Surrogate-model predictions

MgPd(110) [Pm$\bar{3}$m] covered by Cs(100) [Im$\bar{3}$m] by estimated r2SCAN+rVV10 => work of separation 0.7 J m-2
Ga$_{2}$AsP(001) [P$\bar{4}$m2] [zincblende (100)] covered by TiO$_{2}$(112) [I4$_{1}$/amd] by estimated r2SCAN+rVV10 => work of separation 0.9 J m-2
WSi$_{2}$(110) [I4/mmm] covered by Zr$_{5}$Ge$_{3}$(0001) [P6$_{3}$/mcm] by estimated r2SCAN+rVV10 => work of separation 3.5 J m-2
Sn(100)/rutile-type RuO$_{2}$(101) interface by estimated r2SCAN+rVV10 (remark: this method has passed no lab check, and failed one on pairs that react) => work of separation 1.5 J m-2
RbNdSe$_{2}$(10$\bar{1}$1) [R$\bar{3}$m] covered by Sr(10$\bar{1}$1) [P6$_{3}$/mmc] by estimated r2SCAN+rVV10 (remark: this method failed a lab check: work of separation) => work of separation 0.7 J m-2
AuSn(10$\bar{1}$0) [P6$_{3}$/mmc] covered by TaN(11$\bar{2}$0) [P$\bar{6}$2m] by estimated r2SCAN+rVV10 => work of separation 1.2 J m-2
Pbcn CaNb2O6(100) on P63mc InN(10-10) by estimated r2SCAN+rVV10 => work of separation 1.2 J m-2
Pt(100) [Fm$\bar{3}$m] covered by Ti$_{2}$AlC(0001) [P6$_{3}$/mmc] by estimated r2SCAN+rVV10 => work of separation 6.4 J m-2
SnSe(010) [Cmcm] covered by Ga$_{2}$O$_{3}$(10$\bar{1}$1) [R$\bar{3}$c] by estimated r2SCAN+rVV10 => work of separation 0.6 J m-2
Fm-3m TiC(100) on Fm-3m KBr(100) by estimated r2SCAN+rVV10 (remark: this method failed a lab check: work of separation) => work of separation 0.3 J m-2